Properties predicted by machine learning for real and hypothetical materials (not calculations).

Formula  Symmetry  Case  Functional  Remark  Result
lanthanum nickel silicide La₂NiSi  Pmmn  pair of Ni_Si and Si_Ni antisite defects, charge: 0  ML-r2SCAN  -  antisite pair formation energy (nearby sites) 1.09 eV
C₁₈H₂₆MgN₈O₁₀S₂  P1̄  -  ML-r2SCAN+rVV10  -  ΔEf -0.45 eV atom⁻¹
BiCdSe2I  C2/m  -  ML-HSE06  -  estimated E_gap 1.89 eV
HfH2TeO6  P1  -  ML-r2SCAN  -  CBM effective mass 0.71 m_0
F5 O1 Rb3 V1  I4mm  -  ML-r2SCAN+U  -  CBM effective mass 16.2 m_0
Ru₃In/silica stack  -  -  ML-r2SCAN  a learned potential made the glass; this method failed a lab check  effective work function 4.20 eV
Ag1 B2 Cs3 In2 Se8  P3m1  Si_{B} defect, at the chemical potential limit most favorable to the defect  ML-r2SCAN with HSE06 band edges  further charges may be stable  midgap formation energy 1.24 eV
Ca2 O5 Sb2  P1̄  -  ML-r2SCAN, quasi-harmonic to first order  -  direction-averaged linear expansion coefficient αL(300 K) computed with the r2SCAN functional 11.7 ppm/°C
As3 Mg3 O1 Ta1  Pnma  300 K  ML-r2SCAN+rVV10  -  lattice contribution to thermal conductivity in the isotopically pure limit 4.0 W/m·K
BaCa2Cd3S6  P-1  -  ML-r2SCAN  -  estimated E_gap 2.51 eV
amorphous Te60Si26La7Zr7 oxide  -  -  ML-r2SCAN+rVV10  a learned potential made the glass  tensile modulus 52.2 GPa
CaPdCu₄ intermetallic  Cc  -  ML-r2SCAN  -  shear modulus G 42.1 GPa